Calculated results with some random noise added

When diffusion of Ag-site Cu via Ag vacancies in elemental silver (space group Fm-3m) (fcc) is calculated with approximate r2SCAN, the migration barrier (in all three dimensions) is 0.19 eV.

We ran approximate HSE06 on Na$_\text{i}$ migration in trisilicon tetranitride (space group P6$_{3}$/m) (β-phase, q=+1) and found that its migration barrier (along [0 0 1]) is 0.08 eV.